* monolayer TiS3 in contact with Cu(110): ML-r²SCAN+rVV10 work of adhesion W_adh for rigid separation 1.51 J/m^2
* monolayer phosphorene in contact with Os(0001): ML-r²SCAN+rVV10 work of adhesion W_adh for rigid separation 3.72 J/m^2
* monolayer PdSe2 on Al(110): ML-r²SCAN+rVV10 work of adhesion W_adh for rigid separation 1.99 J/m^2
* monolayer ZrS2 in contact with Ta2Se: ML-r²SCAN+rVV10 work of adhesion W_adh for rigid separation 0.43 J/m^2
* monolayer WS2 on IrTe2: ML-r²SCAN+rVV10 work of adhesion W_adh for rigid separation 0.30 J/m^2
* monolayer MoSSe (Se side down) on Sn(101): ML-r²SCAN+rVV10 work of adhesion W_adh for rigid separation 0.39 J/m^2
* monolayer SnSe in contact with NiSi2(111): ML-r²SCAN+rVV10 work of adhesion W_adh for rigid separation 0.98 J/m^2
* monolayer HfS2 in contact with PdTe2: ML-r²SCAN+rVV10 work of adhesion W_adh for rigid separation 0.24 J/m^2
* monolayer Sb2Te3 in contact with Ni(100): ML-r²SCAN+rVV10 work of adhesion W_adh for rigid separation 2.68 J/m^2
* monolayer arsenene in contact with Au(110): ML-r²SCAN+rVV10 work of adhesion W_adh for rigid separation 1.00 J/m^2
* monolayer MoSSe (S side down) in contact with Mg(0001): ML-r²SCAN+rVV10 work of adhesion W_adh for rigid separation 0.70 J/m^2
* monolayer phosphorene in contact with ZrSiS: ML-r²SCAN+rVV10 work of adhesion W_adh for rigid separation 0.31 J/m^2
* monolayer WSi2N4 in contact with Cr(110): ML-r²SCAN+rVV10 work of adhesion W_adh for rigid separation 0.98 J/m^2
* monolayer PbI2 in contact with Ir(100): ML-r²SCAN+rVV10 work of adhesion W_adh for rigid separation 1.65 J/m^2
* monolayer SnO on TiTe2: ML-r²SCAN+rVV10 work of adhesion W_adh for rigid separation 0.22 J/m^2
* monolayer arsenene on Ta(110): ML-r²SCAN+rVV10 work of adhesion W_adh for rigid separation 3.23 J/m^2
* monolayer PdS2 in contact with Tl(0001): ML-r²SCAN+rVV10 work of adhesion W_adh for rigid separation 0.52 J/m^2
* monolayer Bi2Se3 in contact with TiSe2: ML-r²SCAN+rVV10 work of adhesion W_adh for rigid separation 0.25 J/m^2
* monolayer WSSe (Se side down) in contact with TiC(100): ML-r²SCAN+rVV10 work of adhesion W_adh for rigid separation 0.42 J/m^2
* monolayer ZrSe3 on ZrSiS: ML-r²SCAN+rVV10 work of adhesion W_adh for rigid separation 0.36 J/m^2
* monolayer SnO in contact with NbN(100): ML-r²SCAN+rVV10 work of adhesion W_adh for rigid separation 1.16 J/m^2
* monolayer MoTe2 on Nb(110): ML-r²SCAN+rVV10 work of adhesion W_adh for rigid separation 1.54 J/m^2
* monolayer ZrS3 in contact with Ta(110): ML-r²SCAN+rVV10 work of adhesion W_adh for rigid separation 5.96 J/m^2
* monolayer MoSe2 in contact with NiSi2(111): ML-r²SCAN+rVV10 work of adhesion W_adh for rigid separation 0.39 J/m^2
* monolayer phosphorene in contact with Re(0001): ML-r²SCAN+rVV10 work of adhesion W_adh for rigid separation 3.81 J/m^2
* monolayer SnO on Os(0001): ML-r²SCAN+rVV10 work of adhesion W_adh for rigid separation 1.99 J/m^2
* monolayer SnS in contact with AuIn2(111): ML-r²SCAN+rVV10 work of adhesion W_adh for rigid separation 0.59 J/m^2
* monolayer ZrS3 on TiS2: ML-r²SCAN+rVV10 work of adhesion W_adh for rigid separation 0.27 J/m^2
* monolayer SnSe2 in contact with ZrSiTe: ML-r²SCAN+rVV10 work of adhesion W_adh for rigid separation 0.26 J/m^2
* monolayer BiOI on graphite: ML-r²SCAN+rVV10 work of adhesion W_adh for rigid separation 0.26 J/m^2
* monolayer WSe2 on Ag(100): ML-r²SCAN+rVV10 work of adhesion W_adh for rigid separation 0.68 J/m^2
* monolayer phosphorene in contact with As(01-12): ML-r²SCAN+rVV10 work of adhesion W_adh for rigid separation 0.39 J/m^2